Estimated by a model fitted to DFT

[ML-predicted r2SCAN+rVV10] MoSi2 (001) (I4/mmm) covered by MnGa (001) (P4/mmm): work of separation = 3.5 J/m2
[ML-predicted r2SCAN+rVV10] Fm-3m ThGe(100) on Pm-3m YZn(110): work of separation = 1.9 J/m2